{"formula": "orthorhombic AlGaYSr", "sg": "Amm2, #38", "xc": "ML-r2SCAN", "ħω_p,min [eV]": 1.65}
{"formula": "Mg4Sc3Ga4FeTcRh3", "sg": "C2", "xc": "ML-r2SCAN", "ħω_p,min [eV]": 1.72}
{"formula": "tetragonal AuSr4", "sg": "I4/mmm, #139", "xc": "ML-r2SCAN", "ħω_p,min [eV]": 2.80}
{"formula": "YZn17InCoIr2", "sg": "P-6m2", "xc": "ML-r2SCAN", "ħω_p,min [eV]": 3.03}
{"formula": "rhombohedral Sn6AuAg3", "sg": "R-3m, #166", "xc": "ML-r2SCAN", "ħω_p,min [eV]": 5.59}
{"formula": "orthorhombic SnCo2Y2", "sg": "Immm, #71", "xc": "ML-r2SCAN", "ħω_p,min [eV]": 1.88}
{"formula": "orthorhombic GaCu11", "sg": "Cmmm, #65", "xc": "ML-r2SCAN", "ħω_p,min [eV]": 7.69}
{"formula": "triclinic Cr6CCo", "sg": "P-1, #2", "xc": "ML-r2SCAN", "ħω_p,min [eV]": 0.94}